Provenance: each value below was estimated by a machine-learned model emulating the named method, and none was calculated or measured. Some random noise has been added.

Checked the ML-predicted HSE06 pair binding energy (neutral charge states, negative if unbound) for a single Na interstitial immediately neighbouring an extra Ni atom between lattice sites in silicon and got 1.03 eV.
In the ML-predicted HSE06 description of Ta substituting for Si next to the Re_Si substitutional defect in SiGe, ordered as zinc blende (the real alloy is random) (remark: all defects neutral), the pair binding energy is about 1.7 eV.
Estimated work of separation (relaxed separated slabs minus the joined interface, per unit area, with the impurity on its preferred side) for a film of Pt3Sn(111) on MgF2(101) (rutile structure) with 2.0e14 N atoms per square centimetre at the interface (remark: not checked against measurements) (ML-predicted r2SCAN): about 0.1 J/m².
With the ML-predicted HSE06 functional, the pair binding strength (energy by which the neutral pair lies below its separate neutral constituents) for bulk hexagonal BN containing a single C atom replacing B and substitutional La on the B site as nearest neighbours works out to about 1.07 eV.
The ML-predicted r2SCAN functional places the best-site segregation energy (interface minus semiconductor interior) for Ru at an interstitial site where Re meets Si(001) (remark: an idealized interface) at -2.2 eV.
For the In(101)-on-B-ended aluminium diboride-type TaB2(0001) interface carrying 8.1 atoms of H per square nanometre (remark: this method has passed no lab check, and failed one on pairs that react), the interfacial work of separation (both surfaces relaxed, impurity retained by the one that binds it more strongly) at the ML-predicted r2SCAN+rVV10 level of theory is about 1.0 J/m2.
In this work, the interface segregation energy for the Mg_Ge substitutional defect at the junction of Gd3Si5 and Ge(111) (remark: an idealized interface) at the ML-predicted r2SCAN level is about -1.3 eV.
According to ML-predicted r2SCAN, the bulk-to-interface transfer energy (dopant energy at the best interface site minus that in the semiconductor) for an interstitial Zr atom at the plane of contact between CuZn and Si(111) (remark: an idealized interface) equals -1.5 eV.
The association energy (energy released on pairing, with all species neutral) obtained with ML-predicted HSE06 for Cu at an interstitial site directly beside one Hf atom in place of a host Si atom in SiGe (F-43m) is 1.90 eV.
In the case of a single N interstitial placed at the La-on-Si(111) interface (remark: an idealized interface), the segregation energy (best interface site versus semiconductor bulk, negative values favour pile-up) from ML-predicted r2SCAN is -2.6 eV.
Our ML-predicted r2SCAN+rVV10 estimate of the film-substrate work of separation (including relaxation, with the impurity remaining on the surface where it is more stable) for Ru-ended RuSi(111) (caesium chloride structure) covered first with an amount of Cl equivalent to 1 ML and then with Ag(001) (remark: this method has passed no lab check, and failed one on pairs that react) is 1.9 J/m2.
For reference, the ML-predicted r2SCAN segregation energy for Ir on Si(111) with S on the Si sublattice at the interface (remark: an idealized interface) is -2.4 eV.
If ML-predicted HSE06 is used for monolayer MoTe2 containing a single W adatom and one O atom in place of a host Mo atom as nearest neighbours, the resulting binding energy (neutral pair relative to its separate neutral parts, positive if bound) is about 3.30 eV.
When the 1NN complex of one Ru atom in place of a host La atom with the Al monovacancy in LaAlO3 (R-3c) (remark: all defects neutral) is treated with ML-predicted HSE06, the defect-pair binding energy is 0.8 eV.
Question: For amorphous Zr0.7La0.3O1.85 on Si(001) with an interstitial Co atom at the interface (remark: an idealized interface; a learned potential made the glass), what is the segregation energy in ML-predicted r2SCAN? Answer: -0.1 eV.
The table lists the ML-predicted r2SCAN+rVV10 impurity-modified work of separation for monoclinic tungsten trioxide-type WO3(010) covered first with 0.10 ML of B and then with Ni(111) (remark: this method failed a lab check: a work of adhesion's change between two substrates) as 1.1 J/m2.
According to ML-predicted r2SCAN, the interfacial segregation energy (energy at the preferred interface site, taking the semiconductor interior as zero) for C at an interstitial site at the buried interface of ScIn3 (relaxed from COD 1539387)-covered Si(001) (remark: an idealized interface) equals -1.83 eV.
Modelling substitutional La on the Zn site as a nearest neighbour of a single Zr atom replacing Zn in zinc-blende ZnS with ML-predicted HSE06, one finds that the binding energy (cost of moving the two defects far apart, all species neutral) is about 0.25 eV.
